Machine-learning estimates, not calculations

monoclinic HfO2, iodine atom occupying an oxygen site paired with magnesium substituting for hafnium by ML-predicted HSE06 (remark: shallow levels aren't counted) -> location of ε(+5/+3) above the valence band edge 0.51 eV
4H-SiC (space group P63mc), nearest-neighbor pair of Re in place of one C atom and a N atom occupying a C site by ML-HSE06 (remark: shallow levels aren't counted) -> transition level above valence band (+3/+2) 1.03 eV
α-Al2O3 (space group R-3c), Cd substituting for Al immediately neighbouring an interstitial H atom by ML-estimated HSE06 -> energy gain upon Cd_Al(+1) + H_i(+1) → Cd_Al–H_i(+2) 0.14 eV